{"compound": "copper zinc indium sulfide Cu₂ZnIn₂S₅", "space_group": "Cm", "system": "P_S defect", "method": "ML-r2SCAN, against HSE06's band edges", "energy separation between the deepest defect level and the nearest band edge [eV]": 0.328}
{"compound": "K₄Cu₂Te₂S", "space_group": "C2/c", "system": "Ni_Cu defect", "method": "ML-r2SCAN, against HSE06's band edges", "energy separation between the deepest defect level and the nearest band edge [eV]": 0.66}
{"compound": "BaSiO₃ (barium metasilicate)", "space_group": "P4mm", "system": "Ga_Si defect", "method": "ML-r2SCAN, against HSE06's band edges", "energy separation between the deepest defect level and the nearest band edge [eV]": 0.91}
{"compound": "Zn₈Se₇S", "space_group": "F4̄3m", "system": "Au_Zn defect", "method": "ML-r2SCAN, against HSE06's band edges", "energy separation between the deepest defect level and the nearest band edge [eV]": 1.05}